Output of a DFT surrogate for materials that may not exist (not simulated directly):

crystal	symmetry	theory	density-of-states mass md* for holes [m_0]
triclinic C17H10Br2O4S	P-1	ML-r2SCAN+rVV10	7.6
orthorhombic Ba3Ca6RaSe10	Pnnm	ML-r2SCAN	1.13
rhombohedral GeI6Na2Sn	R3	ML-r2SCAN+rVV10	0.59
B4H10N2Pt	P-1	ML-r2SCAN+rVV10	4.4
tetragonal Br5CdCsK2	I4/mcm	ML-r2SCAN+rVV10	4.6
trigonal Ba3O9Sb2Zn	P-3m1	ML-r2SCAN	5.9
triclinic Ca7O24Si4	P-1	ML-r2SCAN+U	8.8
tetragonal CN2NaZn	P-4	ML-r2SCAN	4.4
monoclinic In15IrS8Se16	Cm	ML-r2SCAN	7.2
triclinic BF5Ni	P-1	ML-r2SCAN	15.8
Bi6ZnO8(SO4)2	C2	ML-r2SCAN	7.0
triclinic CuPTe5Ti	P-1	ML-r2SCAN+rVV10	1.64
cubic strontium hexafluorotitanate	Fm-3m	ML-r2SCAN	30.0
orthorhombic BeRb2Se4Si	Fddd	ML-r2SCAN+rVV10	2.66
CaB5O7H3	Cmc21	ML-r2SCAN	6.4
Ba3Ga10SiO20	C2/m	ML-r2SCAN	7.9
NiRuCl2F4	P-421m	ML-r2SCAN+rVV10	8.5
trigonal H8MnRa2Sc	P-3m1	ML-r2SCAN	8.6
orthorhombic lanthanum disulfide	Immm	ML-r2SCAN+rVV10	2.79
orthorhombic Ce2KN3	Immm	ML-r2SCAN	3.9
KLiHfCl6	P-31c	ML-r2SCAN+rVV10	19.8
rhombohedral Br6EuK3	R3	ML-r2SCAN+rVV10	7.6
Sr2Lu5Zn3As5O5	P212121	ML-r2SCAN	0.89
orthorhombic silver aluminum telluride	Pmn2_1	ML-r2SCAN+rVV10	0.90